Surrogate-model predictions

Fm-3m DyH2 (110)/Pnma Ca2GeO4 (010) | ML-r²SCAN+rVV10 (remark: this method failed a lab check: work of separation) | work of separation 1.27 J/m²
P6322 Ni3N (0001)/P-3m1 CaMg2N2 (0001) | ML-r²SCAN+rVV10 (remark: this method failed a lab check: work of separation) | work of separation 1.76 J/m²
P63/mmc Ta4AlC3(0001) on Fm-3m Cu(110) | ML-r²SCAN+rVV10 | work of separation 3.86 J/m²
R-3m Ti8C5 (01-12)/Pm-3m RuAl (100) | ML-r²SCAN+rVV10 | work of separation 6.52 J/m²
Ca (111) coating on Ta-ended Ta2N (0001) | ML-r²SCAN+rVV10 (remark: this method has passed no lab check, and failed one on pairs that react) | work of separation 2.46 J/m²
Cmcm YGe (001)/P63mc ZnO (10-10) | ML-r²SCAN+rVV10 (remark: this method failed a lab check: work of separation) | work of separation 2.34 J/m²
P-4m2 InGaSb2 (001) [zincblende (100)]/R-3m NaRhO2 (10-14) | ML-r²SCAN+rVV10 | work of separation 1.29 J/m²
P63/mcm Zr5Si3 (0001)/P-3m1 Ge2As2Te5 (0001) | ML-r²SCAN+rVV10 (remark: this method failed a lab check: work of separation) | work of separation 2.58 J/m²